Properties predicted by machine learning.

crystal & space group & method & K0 [GPa] \\
\hline
Ca2Ga2SiO6(OH)2 & I-42m & ML-r²SCAN+rVV10 & 94 \\
Cu3CdSbS5 & P6_3/mmc & ML-r²SCAN+rVV10 & 80 \\
CsMnCdBi2 & P6_3/mcm & ML-DFT (r2SCAN) & 21.8 \\
KSnSb & R-3m & ML-DFT (r2SCAN) & 25.0 \\
ScW2Re2C4 & P3m1 & ML-DFT (r2SCAN) & 325 \\
K3Si7Ge2B9 & R-3m & ML-r²SCAN+rVV10 & 98 \\
Nb(NH)2Cl & P-1 & ML-r²SCAN+rVV10 & 35.8 \\
Ca7Bi2S10 & P1 & ML-DFT (r2SCAN) & 50.7 \\
Al5As3S3 & Pmm2 & ML-r²SCAN+rVV10 & 53 \\
Hf3ZrAg12F28 & Cm & ML-DFT (r2SCAN) & 59 \\
SrNi2AuB & P4mm & ML-DFT (r2SCAN) & 105 \\
Zr6TiN8 & Fm-3m & ML-DFT (r2SCAN) & 245 \\
ZrTiS6 & Pm & ML-r²SCAN+rVV10 & 43.5 \\
Sc3Ti2SiO10 & P2_1/c & ML-r²SCAN+U & 185 \\
V2Cu3Au2 & C2/m & ML-DFT (r2SCAN) & 148 \\
MoSi2N4 & R3m & ML-r²SCAN+rVV10 & 132 \\